Rough figures, taken from calculations and perturbed at random.

In the approximate r²SCAN (Ansatz, relaxing) description of a Σ3 twist (110) grain boundary in Mo with S in hole 1 and its roomy atom taken out and its tight atom taken out, the segregation energy per defect is about -2.02 eV.
The segregation energy per defect obtained with approximate r2SCAN for Rh Σ11(113) with C_Rh at the tight GB site is about 0.4 eV.
For the Mo Σ9(221) GB + S (interstitial, site 2), the segregation energy per defect expected from approximate r²SCAN (Ansatz, on a learned potential's structure, mesh ang: 32) is about -2.9 eV.
Approximate LDA (Quantum ESPRESSO, on a learned potential's structure) segregation energy per defect for a 2-fold supercell of the Σ11(113) iridium grain boundary with hydrogen in interstices 1 and 2, oxygen replacing the host atom at the spacious site and silicon replacing that at the tight site: about -0.50 eV.
When the Σ11(332) Cu GB in a 2-fold simulation cell with solute C inserted into interstitial void 1 is treated with approximate r²SCAN (Ansatz, on a learned potential's structure, coarse mesh), the segregation energy per defect is about -1.08 eV.
Checked the approximate r²SCAN (VASP, on a learned potential's structure, coarse mesh) segregation energy per defect for a Σ13(510) grain boundary in W with Cl at interstitial sites 1 and 2 and got -3.0 eV.
The approximate r²SCAN (Ansatz, on a learned potential's structure, mesh ang: 32) segregation energy per defect for the second variant of the Σ13(510) copper grain boundary with sulfur occupying interstitial position 2 is about -1.23 eV.
With the approximate r2SCAN functional, the segregation energy per defect for a Σ11(113) grain boundary in Cu with C in hole 1 and C in hole 3, in a 4-fold cell works out to about -0.41 eV.
In the case of a Σ = 3 (111) boundary in tungsten with boron occupying interstice 1 (2-fold cell), the segregation energy per defect from approximate r²SCAN (Ansatz, relaxing) is about -3.36 eV.
If you need the segregation energy per defect for a Σ13(510) grain boundary in Mo with S for its roomy atom, approximate r²SCAN (VASP, on a learned potential's structure, cutoff ev: 450, mesh ang: 32, semicore: True) gives -1.2 eV.
The approximate r²SCAN (Ansatz, relaxing) segregation energy per defect for a Σ27(115) grain boundary in Rh with O in hole 1 and Cl for its roomy atom is -2.26 eV.
Based on approximate r2SCAN, the segregation energy per defect for the Ru grain boundary on (10-15) with interstitial hole 1 occupied by O is estimated at -2.37 eV.
